Estimates, from a fitted model

# ML-estimated band gap [eV]; ML-estimated thermal conductivity [W/(m K)]; ML-estimated bulk modulus B [GPa]; ML-estimated Debye temperature [kelvin]
BiSbTe₂Se (space group #160) 0.19 0.74 43.4 173
ZnS₀.₁Se₀.₉ (space group #216) 2.7 6.6 66 278
Co₀.₉₃Cr₀.₀₇F₃ 2.6 3.2 26.1 345
Sc₂SI₂O₁₁ 4.6 1.5 43.7 311
GaZnNa₂H₇ 4.8 1.8 17.3 319
Li₂.₀₂H₀.₉₈N 3.5 5.1 32.2 640
Se29.45S1.55Sn20 (space group I4/mcm) 1.0 0.9 30.5 172
CdRb₂Ge₃S₈ 3.0 0.9 22.3 208
Cs₂Sn₃Sb₂Se₁₀ 1.6 0.50 18.2 147
CuGa₂Br₈ 2.7 0.9 10.7 128
K3SmSi2O7 5.7 1.6 69 414
NiF₁.₉Li₀.₁ 5.8 5.9 109 470
TlLuRb₆Te₆ 1.8 0.44 15.5 120
FeIF₇ 3.0 1.5 17.6 220
Al0.9In0.1P0.21Sb0.79 (space group F-43m) 1.6 6.6 61 299
GaAg₁.₇₅Sb₄.₆In₁.₁₅Se₁₁ 1.3 0.48 30.7 174